Rough figures, taken from calculations and perturbed at random

approximate HSE06 run on wurtzite GaN (space group P63mc), cadmium at a gallium site paired with a lithium interstitial finished: binding energy with the Fermi level at mid-gap = 0.51 eV
approximate HSE06 run on HfZrO4 (space group Pc), nearest-neighbor pair of Si substituting for Hf and N substituting for O, an ordered alloy finished: defect-pair binding energy for N_O(+3) + Si_Hf(0) → N_O–Si_Hf(+3) = 2.09 eV
approximate HSE06 run on β-Ga2O3 (space group C2/m), Be at a Ga site next to a Be atom occupying a Ga site finished: fixed-charge binding energy for Be_Ga(-1) + Be_Ga(-1) → Be_Ga–Be_Ga(-2) = -0.54 eV
approximate HSE06 run on monoclinic HfO2, first-neighbour pair formed by Li at an interstitial site and substitutional Lu on the Hf site (remark: some electrons of Lu_Hf–Li_i(-1) may be the host's own) finished: complex binding energy for total charge -1 = 0.06 eV
approximate HSE06 run on baddeleyite (ZrO2), H_i interstitial finished: ε(+1/-1) referenced to the valence band edge = 4.43 eV
approximate HSE06 run on α-Al2O3 (space group R-3c), Ca-on-Al substitution with F occupying one O site as its nearest neighbour finished: energy lowering upon pairing, Ca_Al(+1) + F_O(+1) → Ca_Al–F_O(+2) = 0.49 eV
approximate HSE06 run on 3C-SiC, nearest-neighbour pair of a vacant Si site and O on the C sublattice (remark: v_Si can rearrange into a lower defect) finished: binding energy (positive if they attract) (O_C(+1) + v_Si(-1) → O_C–v_Si(0)) = 3.9 eV
approximate HSE06 run on bixbyite In2O3 (space group Ia-3), Ge_In-Ge_In complex finished: binding energy (Fermi level at mid-gap) = -0.56 eV
approximate HSE06 run on A-La2O3, V_O defect directly beside the La vacancy finished: -2/-3 thermodynamic level below the CBM = 0.64 eV